Surrogate-model predictions

| Crystal | Functional | Remark | Interfacial work of separation [J m-2] |
|---|---|---|---|
| P63/mmc Ru(10-10) on Fd-3m ZnCr2O4(100) | ML-r2SCAN+rVV10 | this method failed a lab check: work of separation | 2.38 |
| cubic LaZn(111) on top of monoclinic ZrO2(110) | ML-r2SCAN+rVV10 | this method failed a lab check: work of separation | 1.55 |